Read every value below as a machine-learned estimate of what the stated method would give, not as a calculation or measurement. Some random noise has been added.

For a system consisting of the Nb_i defect at the interface that SiGe$_3$(001) forms with a-ZrO$_{1.71}$N$_{0.19}$ (remark: an idealized interface; a learned potential made the glass), the ML-predicted DFT (r2SCAN) bulk-to-interface segregation energy is -3.4 eV.
The entry for oxygen at an interstitial site at the buried interface of Ni$_2$Si (Co2Si type)-covered Ge(111) (remark: an idealized interface) records the ML-predicted DFT (r2SCAN) segregation energy (energy change on moving the dopant from inside the semiconductor to its most stable interface site) as about -0.86 eV.
With ML-predicted DFT (r2SCAN), the segregation energy per atom (most stable interface position minus a position inside the semiconductor) for an interstitial nitrogen atom in the interfacial region of Cr$_3$Ga/Si(110) (remark: an idealized interface) is -1.91 eV.
As for interstitial molybdenum at the plane of contact between a-Ca$_{0.8}$Ge$_{0.2}$O$_{1.2}$ and SiGe(001) (remark: an idealized interface; a learned potential made the glass), the segregation energy (dopant energy at the best interface site minus that inside the semiconductor) with ML-predicted DFT (r2SCAN) comes out at 0.0 eV.
Within ML-predicted DFT (r2SCAN), the bulk-to-interface segregation energy for one gallium atom in place of a host Si atom at the junction of Pt$_3$Pb (relaxed from COD 1523554) and Si(001) (remark: an idealized interface) comes to -0.93 eV.
Entry for interstitial palladium at the buried interface of Rh$_2$Ge (Co2Si type)-covered SiGe(001) (remark: an idealized interface): ML-predicted DFT (r2SCAN) dopant segregation energy = about -1.62 eV.
The interfacial segregation energy (energy at the preferred interface site, taking the semiconductor interior as zero) for an interstitial hafnium atom at the junction of Ta and Si(110) (remark: an idealized interface), according to ML-predicted DFT (r2SCAN), is about -2.87 eV.
Question: For the O_i defect at the interface of Ge(111) with an overlayer of Lu$_3$Si$_5$ (AlB2 type with ordered vacancies) (remark: an idealized interface), what is the segregation energy (final minus initial energy as the dopant leaves the semiconductor interior for the best interface site) in ML-predicted DFT (r2SCAN)? Answer: -3.1 eV.
For a single fluorine interstitial located at the SiGe(001)/Pd boundary (remark: an idealized interface), the best-site segregation energy expected from ML-predicted DFT (r2SCAN) is -0.4 eV.
For the best-site segregation energy for zinc at an interstitial site placed at the Sc$_5$Sn$_3$-on-Si(001) interface (remark: an idealized interface), the ML-predicted DFT (r2SCAN) value is -2.1 eV.
At the ML-predicted DFT (r2SCAN) level, the segregation energy per atom (most stable interface position minus a position inside the semiconductor) for a single sodium interstitial located at the SiGe(001)/Rh boundary (remark: an idealized interface) is about -2.13 eV.
For an interstitial cobalt atom at the interface of a-ZrO$_{1.71}$N$_{0.19}$ on SiGe$_3$(001) (remark: an idealized interface; a learned potential made the glass), we find the ML-predicted DFT (r2SCAN) segregation energy (negative when the best interface site is more stable than a site inside the semiconductor) to be -0.7 eV.
ML-predicted DFT (r2SCAN) bulk-to-interface segregation energy for one chlorine atom in an interstitial position located at the Si(110)/V (bcc) boundary (remark: an idealized interface): -3.5 eV.
The ML-predicted DFT (r2SCAN) prediction for the bulk-to-interface transfer energy (dopant energy at the best interface site minus that in the semiconductor) of tin at a site normally held by Ge at the Ge(111) face beneath a layer of Ru$_2$P (remark: an idealized interface) is about -0.97 eV.
